# Output of a DFT surrogate for materials that may not exist (not calculations)

| compound | space group | case | theory | remark | result |
|---|---|---|---|---|---|
| Ta(110) on LiGaO2(100) (β-NaFeO2 structure) | - | - | ML-r²SCAN+rVV10 with HSE06 band edges | - | Schottky barrier height for electrons 0.93 eV |
| Cd2S3 | No. 62 | - | ML-r²SCAN and r²SCAN+rVV10 | - | electronic contribution to the dielectric constant 6.73 |
| InAs1−xPx (x = 0.5625)/GaAs interface on a (001) InP substrate | - | - | ML-HSE06 + spin-orbit coupling | this method failed a lab check | band offset VBM(first layer) − VBM(second layer) -0.32 eV |
| BeH5B | No. 24 | (0 1 1)-oriented surface | ML-r2SCAN | - | surface energy 0.18 J/m² |